Quick answer: BaGa₂GeTe₆ has a room-temperature ML-estimated thermal conductivity of 0.0073 W/(cm K).
Quick answer: Ba₃MoNb₀.₉Re₀.₁O₈.₅ has a room-temperature ML-estimated bulk modulus of 80 GPa.